Machine-learning estimates, not calculations

[ML-HSE06] wurtzite ZnO, 1NN complex of B occupying one Zn site with Li on the Zn sublattice: binding energy with pair and constituents neutral = 3.03 eV
[surrogate HSE06] sphalerite ZnSe, interstitial F next to interstitial H: binding energy (positive if they attract) (F_i(-1) + H_i(-1) → F_i–H_i(-2)) = -0.26 eV
[ML-predicted r2SCAN] BeO in P63mc, Ba_Be + V_Be complex in the -2 charge state, wurtzite: migration barrier = 2.51 eV
[surrogate HSE06] monoclinic ZrO2, first-neighbour pair formed by Ta substituting for Zr and the I_O substitutional defect (remark: shallow levels aren't counted): ε(-1/-2) above the valence band maximum = 5.2 eV
[ML-predicted r2SCAN] rock-salt MgO, Se_O–V_O complex [0]: rate-limiting migration barrier = 4.8 eV
[ML-estimated HSE06] wurtzite AlN in P63mc, In on Al's site next to interstitial N: energy lowering upon pairing, In_Al(0) + N_i(+1) → In_Al–N_i(+1) = -0.2 eV
[ML-HSE06] Hf0.5Zr0.5O2 in hafnia's polar orthorhombic form, with Hf and Zr in alternate (001) planes, substitutional C on the Zr site with one N atom in place of a host O atom as its nearest neighbour (remark: shallow levels aren't counted): transition level above valence band (+7/+5) = 0.8 eV
[estimated HSE06] C in Fd-3m, Sn_C-Cu_i pair (remark: shallow levels aren't counted): CBM-referenced depth of ε(0/-1) = 1.23 eV
[ML-estimated HSE06] monoclinic HfO2, As at a site normally held by O directly beside substitutional Sr on the Hf site (remark: shallow levels aren't counted): thermodynamic charge transition level (-1/-2) from the valence band = 3.12 eV
[ML-predicted HSE06] zinc-blende ZnTe, Li at a site normally held by Zn in the first coordination shell of a single Hf atom replacing Zn: energy lowering upon pairing, Hf_Zn(+2) + Li_Zn(-1) → Hf_Zn–Li_Zn(+1) = 0.66 eV
[ML-estimated HSE06] TiO2, P on O moving with a neighbouring V_O in the +1 charge state, rutile: diffusion barrier = 1.82 eV
[ML-HSE06] diamond cubic Si in Fd-3m, P at a Si site next to an extra, interstitial Ni atom: binding energy of the pair in charge state +1 = -0.08 eV